None of the values below was calculated or measured; each is a machine-learned estimate of what the named method would yield. Some random noise has been added.

The short answer is that the ML-predicted HSE binding energy of the complex (energy cost of separating the pair) for neutral defects for a rhenium–sodium defect pair (Re_Ge–Na_Ge) in diamond-cubic Ge (Fd3̄m) is 2.0 eV.
For the magnesium-on-Si substitution where Tl (hcp) meets SiGe(110) (remark: an idealized interface), ML-predicted r²SCAN gives the segregation energy per atom (most stable interface position minus a position inside the semiconductor) as about -1.45 eV.
System: the Nb(i)-W(Ge) associate in diamond-cubic germanium (Fd-3m, no. 227); functional: ML-predicted HSE; pair binding energy for neutral defects (positive if bound): 2.5 eV.
ML-predicted r²SCAN predicts the work of separation after relaxation for W(110)/SiO2(111) (α-cristobalite structure) with 11.4 atoms/nm² of fluorine between film and substrate (remark: not checked against measurements) to be about 0.18 J/m2.
With the ML-predicted r²SCAN+rVV10 functional, the work of adhesion (energy per area to part the interface into relaxed surfaces, leaving the impurity where the energy is lower) for a layer of Ag(111) on a substrate of Mo-ended Mo3Si(001) (A15 structure) with oxygen at 0.95 monolayer coverage sandwiched between them (remark: this method has passed no lab check, and failed one on pairs that react) works out to about 0.6 J/m2.
The ML-predicted r²SCAN data give the dopant segregation energy for a single selenium atom replacing Ge sitting between the Os film and the Ge(110) surface (remark: an idealized interface) as -2.0 eV.
ML-predicted HSE predicts the binding energy of the complex for neutral pair from neutral constituents (energy released on pairing) for Cl on Si's site next to S on Si's site in diamond cubic Si (Fd-3m) to be about 2.4 eV.
Result for the P–Fe complex (P_O–Fe_i) in N2 O1 Si2 (Cmc21), ML-predicted HSE level, binding energy (positive if they attract) (between neutral defects): 4.6 eV.
For the binding energy (positive if bound) for neutral defects of a vacancy of O next to Cd on Sr's site in tetragonal SrTiO3 (I4/mcm), ML-predicted HSE yields about 0.63 eV.
Here the impurity-modified work of separation for the TiN(001)/MoB(112) (α-MoB structure) stack with oxygen at 13.0 atoms per nm² between the layers (remark: not checked against measurements) is given by ML-predicted r²SCAN as about 1.0 J/m2.
Within the ML-predicted HSE approximation, the complex binding energy for neutral defects (positive means attraction) for O on Si's site next to S on Si's site in diamond cubic Si (Fd-3m) takes the value about 2.5 eV.
The predicted solute segregation energy (energy with the dopant at its preferred interface site less that with it in the semiconductor) for one chlorine atom in an interstitial position at the interface between NiAs and SiGe(100) (remark: an idealized interface), using ML-predicted r²SCAN, is -3.6 eV.
Applied to a Ru substitutional on Si adjacent to Cu in an interstitial position (Ru$_{Si}$–Cu$_{i}$) in zinc blende silicon carbide, ML-predicted HSE gives the binding energy E$_{b}$ (neutral pair from neutral constituents, > 0 is attractive) as 1.7 eV.
According to ML-predicted HSE, the association energy (energy cost of separating the pair) for neutral pair from neutral constituents for the barium-nitrogen pair (Ba_{Cu}–N_{O}) in cuprite Cu2O equals 1.6 eV.
For the vacancy-centred N2SbV cluster in diamond cubic Si (Fd-3m), we find the ML-predicted HSE full dissociation energy (cost of separating the cluster into a vacancy and individual dopants, all neutral) to be 6.5 eV.
The value we adopt for the ML-predicted HSE interstitial trapping energy (energy before capture minus energy after, neutral charge states throughout) of the complex formed when an interstitial cobalt atom joins a vacancy decorated with four S on adjacent substitutional sites in diamond-cubic Ge (Fd-3m) is 1.2 eV.
[ML-predicted r²SCAN] The best-site segregation energy (interface minus semiconductor interior) for the Hf5Ge3/Si(100) heterointerface hosting hydrogen at an interstitial site (remark: an idealized interface) is -1.1 eV.
If ML-predicted r²SCAN is used for substitutional phosphorus on the Si site where PdSn (relaxed from COD 9008938) meets Si(111) (remark: an idealized interface), the resulting dopant segregation energy (best interface site relative to the semiconductor interior, negative if the interface is preferred) is -0.6 eV.
